Estimated by a model fitted to DFT

R32 Ni3S2(10-11) on R-3m LaCuO2(01-12)
functional: estimated r2SCAN+rVV10
remark: this method failed a lab check: work of separation
work of separation: 0.9 J/m²

Sn (100)–Si-ended La₂SiO₅ (010) interface
functional: estimated r2SCAN+rVV10
remark: this method failed a lab check: a work of adhesion's change between two substrates
work of separation: 0.5 J/m²

monoclinic TaSe₃ (001) deposited on cubic LaH₂ (110)
functional: estimated r2SCAN+rVV10
work of separation: 1.7 J/m²

tetragonal RbAlF₄ (111) deposited on Ruddlesden-Popper Ba₂ZrS₄ (001)
functional: estimated r2SCAN+rVV10
work of separation: 0.5 J/m²

Ba (110)–Si-ended CoSi (111) interface
functional: estimated r2SCAN+rVV10
remark: this method has passed no lab check, and failed one on pairs that react
work of separation: 2.5 J/m²

orthorhombic SrNbO₃ (010) deposited on rhombohedral CuAlO₂ (011̄2)
functional: estimated r2SCAN+rVV10
remark: this method failed a lab check: work of separation
work of separation: 1.6 J/m²

cubic ZnS (110) deposited on antiperovskite K₃OI (100)
functional: estimated r2SCAN+rVV10
work of separation: 0.9 J/m²

fcc Au (100) deposited on TiO₂ (100) (P4₂/mnm)
functional: estimated r2SCAN+rVV10
remark: this method failed a lab check: work of separation
work of separation: 0.5 J/m²

I41/amd Mo2N(100) on R-3m KDyS2(10-14)
functional: estimated r2SCAN+rVV10
remark: this method failed a lab check: work of separation
work of separation: 1.2 J/m²

Pm-3m KNiF3(100) on Fm-3m Li2O(111)
functional: estimated r2SCAN+rVV10
work of separation: 1 J/m²

Fd-3m YNi2(100) on R-3m Ba3Nb2O8(0001)
functional: estimated r2SCAN+rVV10
remark: this method failed a lab check: work of separation
work of separation: 1.4 J/m²

cubic DyH₂ (111) deposited on cubic ErSb (100)
functional: estimated r2SCAN+rVV10
work of separation: 1.3 J/m²

Pn-3m Cu2O(111) on R-3m GaGeTe(0001)
functional: estimated r2SCAN+rVV10
work of separation: 0.6 J/m²

Zn(0001) on GeO2(0001) (quartz structure)
functional: estimated r2SCAN+rVV10
remark: this method failed a lab check: a work of adhesion's change between two substrates
work of separation: 0.3 J/m²

tetragonal Sn (100) deposited on monoclinic Ag₂SiS₃ (101̄)
functional: estimated r2SCAN+rVV10
remark: this method failed a lab check: work of separation
work of separation: 0.5 J/m²

cubic CoSi₂ (111) deposited on orthorhombic Ru₅Si₃ (010)
functional: estimated r2SCAN+rVV10
work of separation: 3.7 J/m²